Estimated by a model fitted to DFT

Q: What does ML-predicted r²SCAN+rVV10 give for rhombohedral GeTe (11-20) covered by zircon-type HfSiO4 (100)?
A: The work per unit area to separate the interface into two free surfaces is 0.66 J/m2.

Q: What does ML-predicted r²SCAN+rVV10 give for Fd-3m HfMo2(110) on P-31m BaSb2O6(10-11) (remark: this method failed a lab check: work of separation)?
A: The work per unit area to separate the interface into two free surfaces is 3.78 J/m2.

Task: estimate the ML-predicted r²SCAN+rVV10 result for tetragonal Cu2CdSiTe4 (001) covered by cubic PbSe (100).
Answer: work per unit area to separate the interface into two free surfaces 0.51 J/m2

Q: What does ML-predicted r²SCAN+rVV10 give for orthorhombic LaAsTe (001) covered by body-centered tetragonal Pa (110) (remark: this method failed a lab check: work of separation)?
A: The work per unit area to separate the interface into two free surfaces is 1.88 J/m2.